README: all listed values are machine-learned estimates of what the stated method would give and should not be cited as calculations or measurements. Some random noise has been added.

The estimated HSE number for the binding energy E_b (neutral pair from neutral constituents, positive means attraction) of the tungsten–zinc complex (W(In)–Zn(i)) in cubic In2O3 is about -1.3 eV.
Property: binding energy for neutral pair from neutral constituents (energy released on pairing); system: interstitial Ag next to interstitial C in MgO (Fm-3m); estimated HSE value: about 5.0 eV.
For F on O's site next to Mo on Cu's site in Cu2O (Pn-3m), the binding energy (neutral pair from neutral constituents, energy released on pairing) at the estimated HSE level of theory is 2.0 eV.
The entry for the W monovacancy immediately neighbouring an extra Zn atom on the monolayer in 1L-WS2 (remark: all defects neutral) records the estimated HSE defect-defect binding energy as about 3.93 eV.
The estimated HSE value of the Eb (energy released on pairing) for neutral pair from neutral constituents for a defect pair of a Cu interstitial defect and Se incorporated on the As sublattice in AlAs is about 0.22 eV.
[estimated HSE] The E_b (neutral pair from neutral constituents, isolated defects minus complex) for an aluminum interstitial neighboring an antimony substitutional on gallium in zinc blende GaAs is 0.8 eV.
Turning to Te replacing S complexed with Si replacing Mo in 2H-MoS2, the estimated HSE binding energy (positive if they attract) (between neutral defects) amounts to 0.41 eV.
Question: For Fe on Al's site next to H on As's site in zinc-blende AlAs (F-43m), what is the pair binding energy for neutral defects (positive means attraction) in estimated HSE? Answer: 1.09 eV.
Within estimated HSE, the pair binding energy for neutral defects (isolated defects minus complex) for a hydrogen interstitial paired with the nitrogen self-interstitial in disilicon dinitride oxide (Cmc21) comes to 4.0 eV.
In this work, the pair binding energy (neutral charge states, negative if unbound) for the first-neighbour pair formed by an extra Na atom on the monolayer and an extra Pd atom on the monolayer in 1L-WS2 at the estimated HSE level is 1.51 eV.
Evaluating the pair binding energy (neutral pair from neutral constituents, positive = bound) for Bi on S's site next to interstitial Pt in 2H-MoS2 (P63/mmc) with estimated HSE gives about 1.1 eV.
The pairing energy for neutral pair from neutral constituents (positive means attraction) for Br on S's site next to interstitial H in 2H-MoS2 (P63/mmc), according to estimated HSE, is 0.7 eV.
For substitutional boron on the aluminum site neighboring substitutional platinum on the aluminum site in alpha-alumina (R-3c), we find the estimated HSE pair binding energy (isolated defects minus complex) for neutral defects to be 1.23 eV.
In estimated HSE, the defect-defect binding energy associated with one Cu atom in place of a host W atom directly beside an added Al atom on top of the layer in 1L-WSe2 (remark: all defects neutral) is 3.4 eV.
The complex binding energy (isolated defects minus complex) for neutral defects that estimated HSE assigns to Bi on O's site next to interstitial Sc in rhombohedral LaAlO3 (R-3c) is about 4.6 eV.
Estimated HSE binding energy E_b (neutral defects, positive if bound) for a bismuth substitutional on aluminum paired with a strontium substitutional on aluminum in wurtzite AlN: 4.73 eV.
